| compound | symmetry | case | theory | remark | defect formation energy E_f (E_F at midgap, most favorable chemical potentials) [eV] |
|---|---|---|---|---|---|
| Ba2TaO3N | P31m | lanthanum replacing barium | an ML model of the study of a defect (r2SCAN, against HSE06's band edges) | further charges may be stable | -0.9 |